crystalline Ir₃WN₄ deposited on ZrO₂, interfacial oxygen 4.5 nm⁻² by ML-r²SCAN (remark: a learned potential made the glass) -> unrelaxed interfacial separation energy per unit area 3.51 J/m^2
Ni₃Cu₄Sc₅Ca₂Ge₆ (P3̄m1), Ni–Ge antisite pair, charge: 0 by ML-r²SCAN -> antisite pair formation energy (nearby sites) 1.22 eV
Au₁₇Pt₉As (R3m) by ML-GGA-PBEsol -> bulk modulus B0 194 GPa
KLiCeS3 (P63mc) by ML-r²SCAN+rVV10 -> mh* 2.68 m0
amorphous Ge18Sb13Te50Se19 by an ML model of a learned potential -> density (d) 5.24 g/cm³
LaYNb (P4/nmm) by ML-r²SCAN -> E_form 0.12 eV/atom
InP(110) covered by Nb₃Os by ML-r²SCAN -> interface energy E_int 0.41 J/m^2
AuPt₄GaZn₂ (I4/mmm), (1 1 4) surface by an ML model of the study of adsorption in HSE06+D4 (starting from r²SCAN's structures) -> adsorption energy ΔE_H calculated with HSE06+D4 -0.66 eV